A fitted model's guesses (not first-principles results):

ordered Ba0.5Sr0.5AgP in P-3m1, No. 164
functional: ML-r2SCAN+rVV10
formation enthalpy: -0.91 eV atom⁻¹

Sr2ZnMoO6 in I4/m
functional: ML-r2SCAN+rVV10
formation enthalpy: -2.65 eV atom⁻¹

BaGeP2 in I-42d, No. 122
functional: ML-r2SCAN+rVV10
formation enthalpy: -0.72 eV atom⁻¹

CsGaSe2 in Fdd2
functional: ML-r2SCANh
formation enthalpy: -1.18 eV atom⁻¹

PbMoO3 in Pm-3m, No. 221
functional: ML-hybrid DFT (HSE06)
formation enthalpy: -1.52 eV atom⁻¹

CaSn2Bi in P4/mmm
functional: ML-r2SCAN+rVV10
formation enthalpy: -0.38 eV atom⁻¹

NbO(AsO4) in Cmmm, No. 65
functional: ML-r2SCAN+D4
formation enthalpy: -2.08 eV atom⁻¹

RbCd4AsP2 in R-3m, No. 166
functional: ML-r2SCAN+rVV10
formation enthalpy: -0.27 eV atom⁻¹

Ti6Bi2WO15 in P-1
functional: ML-DFT (r2SCAN)
formation enthalpy: -2.75 eV atom⁻¹

Ga2Te9 in R-3
functional: ML-r2SCAN+rVV10
formation enthalpy: -0.10 eV atom⁻¹

Hf3MnMg5 in P-62m, No. 189
functional: ML-DFT (r2SCAN)
formation enthalpy: 0.08 eV atom⁻¹

La5Sb4Br in Immm, No. 71
functional: ML-r2SCAN+rVV10
formation enthalpy: -1.59 eV atom⁻¹